{"formula": "CuKO", "sg": "C2, no. 5", "case": "neutral O monovacancy, oxygen chemical potential at its upper limit", "xc": "ML-r2SCAN meta-GGA", "E_f [eV]": 4.11}